These notes report only estimates from a machine-learned model of what the named methods would give, not calculations or measurements. Some random noise has been added.

The estimated r2SCAN result for the dopant segregation energy (positive if the dopant prefers the semiconductor interior to every interface site) of Be at a site normally held by Si at the interface between amorphous Al2Ti2O7 and Si(001) (remark: an idealized interface; a learned potential made the glass) is -1.1 eV.
For the interfacial dopant segregation energy for one Nb atom in an interstitial position at an interface site in the Au (fcc)/Si(111) stack (remark: an idealized interface), the estimated r2SCAN value is -1.47 eV.
Here the bulk-to-interface transfer energy (dopant energy at the best interface site minus that in the semiconductor) for the Ti5Si3/SiGe(001) interface with P at a site normally held by Si (remark: an idealized interface) is given by estimated r2SCAN as -1.6 eV.
Checked the estimated r2SCAN minimum segregation energy (interface minus semiconductor interior, at the most favourable site) for an interface between Eu and Si(001) containing an extra Cu atom between lattice sites (remark: an idealized interface) and got -3.7 eV.
